# Approximate values from a learned model for real and hypothetical materials (not first-principles results)

ML-r²SCAN+rVV10 predicts that monoclinic NiAgSb4 in C2/c, no. 15 has an interband imaginary permittivity ε″ at 1.5 eV of 37.
ML-r²SCAN gives La2Hf2AlSn3Pd4Au in I4/mmm an interband imaginary permittivity ε″ at 1.5 eV of 22.
ML-r²SCAN predicts that orthorhombic HfPd5Sb4 in Immm, no. 71 has an interband imaginary permittivity ε″ at 1.5 eV of 26.
ML-r²SCAN+rVV10 gives Ba10Bi4O3 in I4/mmm an interband imaginary permittivity ε″ at 1.5 eV of 1.6.
ML-r²SCAN predicts that tetragonal Mg2Ga2Ge in P4/mbm, no. 127 has an interband imaginary permittivity ε″ at 1.5 eV of 30.
ML-r²SCAN gives tetragonal YNb2Co2 in I4/mmm, no. 139 an interband imaginary permittivity ε″ at 1.5 eV of 21.
ML-r²SCAN gives tetragonal Y3O4Zn2 in I4mm, no. 107 an interband imaginary permittivity ε″ at 1.5 eV of 4.7.
ML-r²SCAN predicts that Y3Zn3Si2 in Cmcm has an interband imaginary permittivity ε″ at 1.5 eV of 19.
ML-r²SCAN gives rhombohedral La23Cd5In7Ag5 in R3, no. 146 an interband imaginary permittivity ε″ at 1.5 eV of 29.
ML-r²SCAN gives orthorhombic Ba3Os4Ge4 in Immm, no. 71 an interband imaginary permittivity ε″ at 1.5 eV of 18.
ML-r²SCAN gives orthorhombic Ca2Pd3P in Fmmm, no. 69 an interband imaginary permittivity ε″ at 1.5 eV of 18.
ML-r²SCAN predicts that Sc2Pt2Sn in P4/mbm has an interband imaginary permittivity ε″ at 1.5 eV of 25.
ML-r²SCAN predicts that La5RhAu4 in P4/mmm has an interband imaginary permittivity ε″ at 1.5 eV of 14.
ML-r²SCAN predicts that SrLa5ScB2Sb2 in Fddd has an interband imaginary permittivity ε″ at 1.5 eV of 14.
ML-r²SCAN gives hexagonal Ga2CrRu3 in P63/mmc, no. 194 an interband imaginary permittivity ε″ at 1.5 eV of 40.
ML-r²SCAN predicts that trigonal MgCu8Sn3 in P3m1, no. 156 has an interband imaginary permittivity ε″ at 1.5 eV of 42.
ML-r²SCAN predicts that Sr2RuIrGa6 in Fm-3m has an interband imaginary permittivity ε″ at 1.5 eV of 11.
ML-r²SCAN predicts that orthorhombic Sc3Te2Se2 in Pmn21, no. 31 has an interband imaginary permittivity ε″ at 1.5 eV of 3.6.
ML-r²SCAN predicts that tetragonal La2BaAg3Sn4 in P-4m2, no. 115 has an interband imaginary permittivity ε″ at 1.5 eV of 20.
ML-r²SCAN predicts that orthorhombic NbMnRu in Imma, no. 74 has an interband imaginary permittivity ε″ at 1.5 eV of 43.
ML-r²SCAN gives rhombohedral Pd2Ta3W in R-3m, no. 166 an interband imaginary permittivity ε″ at 1.5 eV of 34.
ML-r²SCAN predicts that orthorhombic LaInNi3 in Imma, no. 74 has an interband imaginary permittivity ε″ at 1.5 eV of 28.
ML-r²SCAN predicts that triclinic Ta3Ti2Mn3AlGaRu2 in P1, no. 1 has an interband imaginary permittivity ε″ at 1.5 eV of 32.
ML-r²SCAN gives ZrAgB in Cmcm an interband imaginary permittivity ε″ at 1.5 eV of 21.